Surrogate-model predictions for known or invented materials (not first-principles results).

W6RuZn (3 1 2) (space group P4/mmm); ML-DFT-r2SCAN; WF 4.38 eV
Mg4RhAg (space group P-3m1); ML-r2SCAN+rVV10; E_form -0.25 eV per atom
LiIn4P3TeS (space group R3m), Te vacancy (V_Te), in the growth that favours it most; ML-r2SCAN+rVV10 with HSE06 band edges (remark: further charges may be stable); formation energy (E_F = E_g/2) 0.67 eV
AgZn2GaSe4 (space group Pnma); ML-DFT-HSE06; optical dielectric constant 6.35
MgCu10 (space group C2/m); ML-DFT-r2SCAN; estimated VBM–CBM gap 0.00 eV
Bi2ZnTiMoO9 (space group Cm); ML-r2SCAN+rVV10; m_e* 1.46 m_0
MgTaVCoIr2Sb3 (space group Cm), temperature: 300; ML-DFT-r2SCAN; directionally averaged lattice thermal conductivity κ_l at room temperature for a monoisotopic composition (Peierls–Boltzmann equation, r2SCAN) 9.5 W/(m·K)
TiIrPtIn (space group F-43m); ML-DFT-r2SCAN; E_form -0.63 eV per atom
amorphous cobalt-tantalum-boron alloy (53 at.% Co, 8 at.% Ta and 39 at.% B); ML-DFT-r2SCAN (remark: a learned potential made the glass; the modulus is about 15% above a fully relaxed glass's); tensile modulus 231 GPa
TlFeF6 (space group P-6m2); ML-DFT-r2SCAN; clamped-ion permittivity ε_∞ computed with the r2SCAN functional 2.86
Sr3Si2BSbN6 (space group P212121), Sr vacancy; ML-DFT-HSE06 (remark: further charges may be stable); acceptor level (0/-) above E_v 0.28 eV
BaMgZrTe4 (30-32) (space group P-6); ML-DFT-r2SCAN; specific surface energy 0.33 J/m^2